At the ML-r²SCAN with HSE06's shift level, amorphous (SiO₂)₀.₈₂₄(Nb₂O₅)₀.₁₁₂(Y₂O₃)₀.₀₆₅ (remark: a learned potential made the glass; this method failed a lab check) shows a predicted E_Tauc of 4.8 eV.

At the ML-r²SCAN with HSE06's shift level, amorphous Ni78Zr22 oxide (remark: a learned potential made the glass; this method failed a lab check) shows a predicted E_Tauc of 4.3 eV.

According to ML-r²SCAN with HSE06's shift, amorphous Hf97Al3 oxide (remark: a learned potential made the glass; this method failed a lab check) has a predicted E_Tauc of 5.5 eV.

At the ML-r²SCAN with HSE06's shift level, amorphous Ga₂₁S₇₉ (at.%) (remark: a learned potential made the glass; this method failed a lab check) shows a predicted E_Tauc of 2.0 eV.